Al1 As2 Li1 O7 (space group C2, #5) was studied in ML-r2SCAN shifted to the HSE06 gap, where its refractive index at 589 nm equals 1.74.